Machine-learning estimates, not calculations

Formula  Symmetry  Case  Functional  Remark  Result
c-Si  -  substitutional Pd impurity neighboring the K interstitial (Pd_{Si}–K_{i})  surrogate HSE06 hybrid DFT  -  Eb (Pd_{Si}⁰ + K_{i}¹⁺ ⇌ (Pd_{Si}-K_{i})¹⁺, energy released on pairing) 0.29 eV
bixbyite O3Y2  -  F atom occupying an O lattice site neighboring a Sn atom occupying an Y lattice site (F_{O}–Sn_{Y})  ML-estimated HSE06 hybrid DFT  -  Eb (F_{O}¹⁺ + Sn_{Y}¹⁺ ⇌ (F_{O}-Sn_{Y})²⁺, energy released on pairing) -0.13 eV
BeO (beryllium oxide)  P6_3mc, No. 186  S interstitial migration, wurtzite, net charge 0  ML-estimated HSE06 hybrid DFT  -  migration barrier 1.52 eV
wurtzite AlN  P63mc  O on N's site next to P on N's site  surrogate HSE06 hybrid DFT  -  Eb (O_{N}¹⁺ + P_{N}⁰ ⇌ (O_{N}-P_{N})¹⁺, energy released on pairing) 0.07 eV
α-Al2O3  R-3c  Fe on Al's site next to a vacancy of O  ML-HSE06 hybrid DFT  shallow levels aren't counted  (2-/3-) charge transition level above the VBM 7.82 eV
GaN (gallium nitride)  P6_3mc, No. 186  H interstitial migration, wurtzite, singly negative  ML-predicted r2SCAN meta-GGA  -  migration barrier 1.65 eV
GaP  F-43m  vanadium migration by the interstitial mechanism, zinc-blende, charge +3  estimated r2SCAN meta-GGA  -  migration barrier 1.43 eV
ZnTe (zinc telluride)  F-43m, No. 216  Mo interstitial migration, zinc-blende, singly positive  estimated r2SCAN meta-GGA  -  migration barrier 0.97 eV